Estimates from a network trained on simulations for real and hypothetical materials

With ML-DFT-r2SCAN, we obtain for Cu$_{2}$CoF$_{6}$ (No. 58) an estimated volume deformation potential of the band gap a$_{V}$ of 1.3 eV.
With ML-DFT-r2SCAN, we obtain for SrZn(CN$_{2}$)$_{2}$ (No. 61) an estimated volume deformation potential of the band gap a$_{V}$ of -2.0 eV.
With ML-r²SCAN+rVV10, we obtain for bismuth telluride (No. 42) an estimated volume deformation potential of the band gap a$_{V}$ of 3.6 eV.
With ML-r²SCAN+rVV10, we obtain for CaAl$_{2}$Se$_{4}$ (No. 66) an estimated volume deformation potential of the band gap a$_{V}$ of 1.2 eV.
With ML-DFT-r2SCAN, we obtain for gadolinium aluminum borate (No. 107) an estimated volume deformation potential of the band gap a$_{V}$ of -6.0 eV.
Calculations on CaZnW2N4 (P-3m1) with ML-DFT-r2SCAN yield an estimated volume deformation potential of the band gap a$_{V}$ of -2.9 eV.
Calculations on K$_{2}$Ir$_{4}$O$_{7}$ (No. 15) with ML-DFT-r2SCAN yield an estimated volume deformation potential of the band gap a$_{V}$ of -1.1 eV.
Calculations on Ba$_{2}$ScAuO$_{6}$ (No. 225) with ML-DFT-r2SCAN yield an estimated volume deformation potential of the band gap a$_{V}$ of -4.0 eV.
Calculations on RBBF (No. 155) with ML-DFT-r2SCAN yield an estimated volume deformation potential of the band gap a$_{V}$ of -6.2 eV.
Calculations on FeAs$_{2}$(CN)$_{6}$ (No. 147) with ML-r²SCAN+rVV10 yield an estimated volume deformation potential of the band gap a$_{V}$ of -0.3 eV.
With ML-r²SCAN+rVV10, we obtain for C24H32CuTa4O6 (P-1) an estimated volume deformation potential of the band gap a$_{V}$ of 0.0 eV.
Calculations on Rb$_{2}$Se$_{2}$ (No. 189) with ML-r²SCAN+rVV10 yield an estimated volume deformation potential of the band gap a$_{V}$ of 0.0 eV.
Calculations on NaCoF$_{4}$ (No. 14) with ML-r²SCAN+U yield an estimated volume deformation potential of the band gap a$_{V}$ of 0.2 eV.
Calculations on Mg$_{2}$LuNbO$_{6}$ (No. 14) with ML-DFT-r2SCAN yield an estimated volume deformation potential of the band gap a$_{V}$ of -0.8 eV.
Calculations on Dy$_{2}$Te$_{5}$O$_{13}$ (No. 2) with ML-r²SCAN+rVV10 (remark: 4f levels left out) yield an estimated volume deformation potential of the band gap a$_{V}$ of 1.9 eV.
Calculations on ZrMnO4 (I41md) with ML-r²SCAN+U yield an estimated volume deformation potential of the band gap a$_{V}$ of -6.3 eV.